# Properties predicted by machine learning (not simulated directly)

Pr4Ga6Ag3Ge2Pd in Immm, no. 71 by ML-r²SCAN -> permittivity at 633 nm (ε1) 1.4